glassy Al–Si–Ti–O (27.3 at.% Al, 8.3 at.% Si, 2.3 at.% Ti and 62.1 at.% O); ML-HSE06 hybrid DFT (remark: a learned potential made the glass); predicted gap with tail states: 4.59 eV
Sn3 Te4 Zn1 (I-42m, No. 121); ML-r2SCAN meta-GGA (remark: without LO-TO splitting); top optical phonon: 152 cm⁻¹
TiAl(101) on top of MoB(110) (α-MoB structure); ML-r2SCAN+rVV10 (remark: this method failed a lab check); work of separation: 3.98 J/m²
Li2Ga4O7 (P-1); ML-DFT (PBEsol); bulk modulus: 114 GPa
monolayer BiOI on In(101); ML-r2SCAN+rVV10 with HSE06 band edges (remark: this method failed a lab check); electron barrier: -0.44 eV
Pmc21 InGaN2(100) [wurtzite (11-20)] on I-42d CuInSe2(110); ML-r2SCAN+rVV10 with HSE06 band edges; valence offset (film less substrate): -0.73 eV
Mo1 O4 Ra2 (C2/c, No. 15); ML-r2SCAN+D4; static permittivity: 22.7
In0.1875Ga0.8125As0.6875Sb0.3125/AlSb interface, strained to GaSb (001); ML-HSE06 + spin-orbit coupling (remark: this method failed a lab check); electron barrier from the first layer into the second: 1.11 eV
Ag2 Ca6 Mg3 Te12 Zr1 (C2/m, No. 12); ML-r2SCAN meta-GGA; predicted band gap: 0.62 eV
Br8 Hf1 Ra2 (Im-3, No. 204); ML-HSE06 hybrid DFT; predicted band gap: 4.09 eV
Cu3 Se1 Te2 (Imm2, No. 44); ML-r2SCAN meta-GGA; energy of formation: -0.10 eV per atom
Ba3 In1 Ir1 O6 (C2/c, No. 15); ML-r2SCAN+U and HSE06; static permittivity: 13.8
La1 Mg2 Mn3 S8 (C2/m, No. 12), neutral S vacancy (V(S)), sulfur-rich environment; ML-r2SCAN meta-GGA; defect formation energy: 0.91 eV
Co1 Ge4 Ni1 W2 (Amm2, No. 38); ML-r2SCAN meta-GGA; bulk modulus: 193 GPa
a-SiO2/a-HfO2 interface with Cs–Ca oxide interlayer (cation ratio 75:25); ML-r2SCAN meta-GGA (remark: a learned potential made the glass; this method failed a lab check; the HfO2 is largely crystalline); threshold shift: -1.981 V
amorphous Ge37S48Te15; ML-r2SCAN meta-GGA (remark: a learned potential made the glass); static dielectric constant: 10.8
ZrTaInSe3O3 (Cm); ML-r2SCAN meta-GGA; predicted band gap: 1.19 eV
Bi3 O6 Rh1 (R-3, No. 148); ML-r2SCAN and HSE06; static permittivity: 28.5
amorphous Sb20Te21Ge59; ML-r2SCAN+D3 (remark: a learned potential made the glass); formation energy: 0.02 eV/atom
Pt3 Ta1 (211) (Fm-3m, No. 225); ML-r2SCAN meta-GGA; surface energy: 2.05 J/m²
monolayer WS2 on Ru(10-11); ML-r2SCAN+rVV10; unrelaxed work of separation: 1.58 J/m²
Ni(111) on top of Ti2N(110) (anti-rutile structure); ML-r2SCAN+rVV10 (remark: this method failed a lab check); work of separation: 3.84 J/m²
Ga1 Li5 Mg2 N4 (I-4, No. 82); ML-r2SCAN meta-GGA; predicted band gap: 3.01 eV
Hf1 O8 W2 (C2/m, No. 12), neutral W vacancy (V(W)), tungsten-rich environment; ML-r2SCAN meta-GGA; defect formation energy: 13.15 eV
As4 Sr1 Zn2 (Fdd2, No. 43), As vacancy (V(As)); ML-r2SCAN+rVV10 with HSE06 band edges (remark: further charges may be stable); transition level above valence band (+1/0): 0.85 eV
Bi7Cu11Sb5Rh23 (Pm), (001) surface; an ML model of the study of adsorption in HSE06 (starting from r2SCAN's structures); adsorption energy of S by HSE06: -1.10 eV
B2 Co2 N1 Y1 (001) (I4/mmm, No. 139); ML-r2SCAN meta-GGA; surface energy: 1.95 J/m²
Cu4O3(O2) (P-4m2), (001) surface; ML-r2SCAN meta-GGA; surface energy: 0.51 J/m²
In0.25Al0.75As/In0.875Al0.0625Ga0.0625As on In0.375Al0.625As(001); ML-HSE06 + spin-orbit coupling (remark: this method failed a lab check); hole barrier from the first layer into the second: -0.49 eV
Mg4 Se1 Te3 (114) (P-4m2, No. 115); an ML model of the study of adsorption in HSE06 (starting from r2SCAN's structures); adsorption energy of H by HSE06: 1.76 eV
Pm-3m SmRh(100) on P63/mmc Ti2AlN(0001); ML-r2SCAN+rVV10 (remark: this method failed a lab check); work of separation: 4.88 J/m²
Ga2 O3 (Pccn, No. 56), Mg dopant on a Ga site (Mg(Ga)); ML-r2SCAN with HSE06 band edges (remark: further charges may be stable); transition level above valence band (0/-1): 1.24 eV